# Values estimated by a neural network for materials that may not exist

When Zn$_3$MgLu$_8$Ba$_4$O$_{20}$ (R$\bar{3}$c, no. 167) is calculated with ML-DFT (r2SCAN), the hole mass is 2.14 m_e.

When amorphous Sb38Te62 is calculated with ML-hybrid DFT (HSE06) (remark: a learned potential made the glass), the predicted gap without tail states is 1.18 eV.

We ran ML-r²SCAN+rVV10 with HSE06 band edges on Fe on Mg's site in Mg2ZnTe3 (Cc) (remark: further charges may be stable) and found that its transition level above valence band (0/-1) is 2.31 eV.

We ran an ML model of a dielectric-dependent hybrid+SOC on the junction between LaScO$_3$ and CaTi$_{0.25}$Zr$_{0.75}$O$_3$, (001) orientation, at the in-plane lattice constant of SrHfO$_3$ (remark: this method failed a lab check) and found that its electron barrier from the first layer into the second is -1.67 eV.

When Pt$_2$CoNi$_9$ (P4/mmm, no. 123) is calculated with ML-DFT (r2SCAN), the predicted band gap is 0.00 eV.

When a phosphorus-site vacancy (V$_{\mathrm{P}}$) in TiBa$_4$P$_4$ (P4$_2$/nmc, no. 137) is calculated with ML-hybrid DFT (HSE06) (remark: further charges may be stable), the transition level above valence band (+1/0) is 1.31 eV.

We ran ML-hybrid DFT (HSE06) on yavapaiite-type BaMoP$_2$O$_8$ and found that its electronic permittivity is 3.12.

When amorphous Si0.71Al0.29O1.59N0.177 is calculated with ML-r²SCAN with HSE06's shift (remark: a learned potential made the glass; this method failed a lab check), the predicted Tauc gap is 6.19 eV.

When Cd2SeTe (R3m) is calculated with ML-HSE06+D3, the predicted band gap is 1.16 eV.

We ran ML-r²SCAN+rVV10 with HSE06 band edges on PtGe(101) on DyCl$_3$(010) (remark: this method failed a lab check; 4f levels left out) and found that its electron barrier is 0.90 eV.

We ran ML-r²SCAN+rVV10 on VScAg$_2$O$_5$ (Imm2, no. 44) and found that its predicted band gap is 1.46 eV.

When amorphous B41Si33Y26 oxide is calculated with ML-r²SCAN+rVV10 (remark: a learned potential made the glass), the density is 3.11 g/cm³.

When lithium at the zinc position (Li$_{\mathrm{Zn}}$) in ZnCa$_2$O$_3$ (Cmc2$_1$, no. 36) (optimal growth conditions for forming the defect) is calculated with ML-r²SCAN with HSE06 band edges (remark: further charges may be stable), the formation energy with Fermi level in mid gap is 0.34 eV.

When Cl on O's site in Mg2GeO4 (Fd-3m) is calculated with ML-r²SCAN with HSE06 band edges (remark: further charges may be stable), the transition level above valence band (0/-1) is 4.75 eV.

When AlAs0.625P0.375/AlAs0.75P0.25 on GaAs(110) is calculated with ML-HSE06+SOC (remark: this method failed a lab check), the electron barrier from the first layer into the second is 0.03 eV.

We ran ML-r²SCAN+rVV10 on amorphous Al83Zr17 oxynitride with 5% N (remark: a learned potential made the glass) and found that its formation energy is -3.19 eV/atom.